Surrogate-model predictions

Crystal, Space group, Case, Functional, Result
monoclinic HfO2, -, Sc occupying one Hf site as a nearest neighbour of one Be atom in an interstitial position, ML-HSE06, reaction energy gain for Sc_Hf(-1) + Be_i(0) → Sc_Hf–Be_i(-1) 0.21 eV
alpha-quartz SiO2, P3221, Se on the O sublattice immediately neighbouring Zn substituting for Si, surrogate HSE06, pair binding energy at total charge +2 5.61 eV